Machine-learning estimates, not calculations

estimated r²SCAN+rVV10 gives Fm-3m NaCl(110) on Pnma SrZrO3(001) an ideal work of separation of 1.09 J/m².
estimated r²SCAN+rVV10 predicts that P63/mmc LiNbO2(0001) on Pnma Ca2Si(100) has an ideal work of separation of 1.45 J/m².
estimated r²SCAN+rVV10 predicts that P-3m1 SiTe2(0001) on I4/mcm Mo5Si3(110) has an ideal work of separation of 2.69 J/m².
estimated r²SCAN+rVV10 gives I41md NbP(101) on Cmcm VB(111) an ideal work of separation of 3.98 J/m².
estimated r²SCAN+rVV10 predicts that Fm-3m Rh(110) on R-3m MgAl2Se4(0001) (remark: this method failed a lab check: work of separation) has an ideal work of separation of 1.08 J/m².
estimated r²SCAN+rVV10 predicts that P63/mmc Re(10-10) on P63/mmc PtSb(10-10) has an ideal work of separation of 2.68 J/m².